Approximate values from a learned model for known or invented materials (not simulated directly):

When Ba6La6V6Bi3As3O44 (space group C2/c) is calculated with ML-HSE06, on the structure from r²SCANh, the ε<sub>∞</sub> (HSE06) is 3.74.
When ZrCoBi(110) covered by RbTmS<sub>2</sub>(10-14) is calculated with ML-r²SCAN+rVV10 with HSE06 band edges (remark: 4f levels left out), the valence band offset ΔE<sub>v</sub> (positive if lower in the substrate) is -2.01 eV.
We ran ML-DFT-r2SCAN on W with As in solid solution (850 K) and found that its free energy change per solute atom on segregation from the bulk to grain boundaries is -1.82 eV.
We ran ML-DFT-r2SCAN on Cu<sub>6</sub>TaO<sub>8</sub> (space group No. 164) and found that its estimated energy gap is 0.00 eV.
When Co5HgSnB8 (space group P3m1) is calculated with ML-DFT-r2SCAN, the heat of formation is -0.10 eV per atom.
When Si<sub>0.96875</sub>Ge<sub>0.03125</sub>/Si<sub>0.875</sub>Sn<sub>0.125</sub> on a (001) Si<sub>0.5</sub>Ge<sub>0.5</sub> substrate is calculated with ML-HSE06+SOC (remark: this method failed a lab check), the conduction band offset ΔE<sub>c</sub> (positive if lower in the first layer) is 0.25 eV.
When Ta<sub>2</sub>TeMo<sub>2</sub>O<sub>14</sub> (space group No. 166) is calculated with ML-DFT-r2SCAN, the r2SCAN electronic dielectric constant is 4.42.
When SrSnO3/PbZr0.75Sn0.25O3 on KNbO3(001) is calculated with an ML model of a dielectric-dependent hybrid+SOC (remark: this method failed a lab check), the valence band offset ΔE<sub>v</sub> (positive if lower in the second layer) is -1.37 eV.
We ran ML-r²SCAN+U on a learned potential's paths on O migration by the interstitial mechanism in NaTaO3 (space group R-3c) (path: the easiest) and found that its E<sub>mig</sub> is 0.80 eV.
When As(01-12)/BiOBr monolayer is calculated with ML-r²SCAN+rVV10 with HSE06 band edges (remark: this method failed a lab check), the Φ<sub>Bn</sub> is -0.21 eV.
We ran ML-DFT-r2SCAN on a (121) slab of CaMo<sub>2</sub>B<sub>6</sub> (space group No. 71) and found that its E<sub>ads</sub> of CH<sub>3</sub> (r2SCAN) is -0.24 eV.
When a neutral missing indium atom in InGa<sub>3</sub>Fe<sub>3</sub>Rh (space group No. 229) (at the In-rich extreme) is calculated with ML-DFT-r2SCAN, the ΔE<sub>f</sub> is 0.71 eV.
When köttigite (Zn<sub>3</sub>(AsO<sub>4</sub>)<sub>2</sub>·8H<sub>2</sub>O) is calculated with ML-r²SCAN+rVV10, the compression modulus is 60 GPa.
We ran ML-DFT-r2SCAN on Cd<sub>2</sub>Ni<sub>7</sub>HgGe<sub>8</sub>Os<sub>2</sub> (space group No. 98) and found that its heat of formation is -0.09 eV per atom.
When a neutral O vacancy in MgCd7O8 (space group P3m1) (O-rich) is calculated with ML-DFT-r2SCAN, the ΔE<sub>f</sub> is 2.31 eV.
We ran ML-DFT-r2SCAN on an isolated Pt solute atom in A15 W and found that its solution enthalpy referenced to the pure solute element is -0.06 eV.